compound & space group & system & method & surface energy γ [J m-2] \\
\hline
CaMgZnTe3 & P-1 & (01-1) surface & ML-r²SCAN & 0.3 \\
SrRhSc$_{2}$(130) slab & Cmcm, orthorhombic & - & ML-r²SCAN & 0.7 \\
ZnHfB4Si16N16 & P-3m1 & (0001) surface & ML-r2SCAN+rVV10 & 0.2 \\
BaMnCoN$_{2}$(001) slab & C2/m, monoclinic & - & ML-r²SCAN & 0.6 \\